Predictions of a model fitted to DFT for known or invented materials (not first-principles results).

P212121 BaSiO3(001)/R-3m MgB9N(0001) heterointerface by ML-r²SCAN+rVV10 with HSE06 band edges => valence offset (film less substrate) -3.4 eV
(1 0 3)-oriented Ba4As2O surface in I4/mmm, from the bulk band edges by ML-HSE06 hybrid DFT => ionization energy 2.0 eV
iridium in I41/amd, dilute solid solution of lanthanum by ML-r2SCAN meta-GGA => heat of solution from its element 1.7 eV
KSnTe2 in I4/mcm by ML-r2SCAN meta-GGA => formation energy -0.7 eV/atom
(0 1 0)-oriented Te3Ni8Cu4 surface in P2221 by ML-RPBE => adsorption energy of CH3 by RPBE 0.9 eV
a-Zr0.74Bi0.22W0.04O1.026N0.603 by ML-r2SCAN meta-GGA (remark: a learned potential made the glass) => static dielectric constant 29
Zn0.125Cd0.8125Mg0.0625Se/Al0.6875Ga0.3125As0.5625Sb0.4375 on a (001) GaSb substrate by ML-HSE06 with spin–orbit coupling (remark: this method failed a lab check) => hole barrier from the first layer into the second -1.1 eV
KMg2PTe in C2/m, Ge on P's site by an ML model of the study of a defect (r²SCAN, against HSE06's band edges) (remark: further charges may be stable) => defect's formation energy in mid-gap, under the growth that favours it 0.9 eV
Be2Sn2As3N in P3m1 by ML-r2SCAN meta-GGA => estimated band gap 0.1 eV
stack with a mixed oxide of indium (75%) and aluminum (25%) between amorphous SiO2 and amorphous HfO2 by ML-r2SCAN meta-GGA (remark: a learned potential made the glass; this method failed a lab check; the HfO2 is largely crystalline) => threshold shift -0.10 V
Ni2InAlO5 in P-1 by ML-r²SCAN+U => mean electron effective mass 0.4 m_e
SnO_x-inserted amorphous SiO2/HfO2 by ML-r2SCAN meta-GGA (remark: a learned potential made the glass; this method failed a lab check; the HfO2 is largely crystalline) => threshold shift -0.02 V
SnMoSe5 in Pca21 by ML-r²SCAN+rVV10 => mean electron effective mass 0.7 m_e
Yb3Si5 on top of CdS(10-10) by ML-r2SCAN meta-GGA => interface energy -0.6 J/m²
Y2Nb12Al6Co3 in P21 by ML-r2SCAN meta-GGA => phonon-limited resistivity at 300 K 157 μΩ cm
(0001)-oriented ReOs3Ir3 surface in P63/m by ML-r2SCAN meta-GGA => surface energy 3.0 J/m2
P21/m HfS3(001) on I4/mmm Gd2BiO2(001) by ML-r²SCAN+rVV10 (remark: this method failed a lab check) => work of separation 2.4 J/m²
PbRa6GeSe8 in R3 by ML-optB88-vdW => estimated band gap 1.7 eV
Ti-doped Ni at 450 K by ML-r2SCAN meta-GGA => free energy of segregation to grain boundaries -0.4 eV
TiN(110)/1L MoSSe (S side down) junction by ML-r²SCAN+rVV10 with HSE06 band edges (remark: this method failed a lab check) => electron barrier 0.3 eV
Ca4HoO(ScO3)3 in Cm by ML-r2SCAN meta-GGA => mean electron effective mass 1.2 m_e
Rh(111) on LaInO3(010) by ML-r²SCAN+rVV10 with HSE06 band edges => electron barrier 2.2 eV
Y2Sb3Pd4 in Cmce by ML-r2SCAN meta-GGA => plasma frequency 3.1 eV
a-Al0.52Si0.33Y0.15O1.211N0.303 by an ML model of a learned potential => density 3.2 g/cm³
LaMg6Ag4 in P-6m2, La and Ag on each other's sites, charge: 0 by ML-r2SCAN meta-GGA => energy to exchange two nearby atoms 1.8 eV
Cmc21 Zn2PN3(100)/P-3m1 Rb2PtC2(10-10) interface by ML-r²SCAN+rVV10 (remark: this method failed a lab check) => work of separation 0.5 J/m²
P63/mmc MoTe2(0001)/R-3m Ba3V2O8(0001) interface by ML-r²SCAN+rVV10 (remark: this method failed a lab check) => work of separation 0.3 J/m²
Zn4MgSe5 in I-4, (112) surface by ML-r²SCAN+rVV10 => surface energy 0.6 J/m2
(0 1 0)-oriented Fe2Ir surface in Cmcm by ML-r2SCAN meta-GGA => adsorption energy of S by r2SCAN -2.3 eV
amorphous As oxynitride with 27% N by an ML model of a learned potential => density 4.0 g/cm³
Pm-3m HoTl(110) on a P63/mmc CuScO2(10-10) substrate by ML-r²SCAN+rVV10 with HSE06 band edges (remark: this method failed a lab check; 4f levels left out) => electron barrier 1.3 eV
amorphous Y81Zn19 oxide by ML-r²SCAN+rVV10 (remark: a learned potential made the glass) => density 5.2 g/cm³